Approximate values from a learned model:

crystal, symmetry, theory, maximum longitudinal piezoelectric coefficient d33* [pC/N]
LuMgO2F, P4mm, ML-r²SCAN, 6.9
Sr₂CaP₄, Fdd2, ML-r2SCAN+rVV10 and r2SCAN, 2.3